# A fitted model's guesses for known or invented materials (not simulated directly)

With ML-DFT-HSE06, we obtain for CuLiO₂ [Fd3̄m, cubic] an electronic permittivity of 6.33.

With ML-DFT-r2SCAN, we obtain for the (1 0 0) facet of AgPdNb₂ [P4/mmm, tetragonal] a surface energy of 2.04 J/m².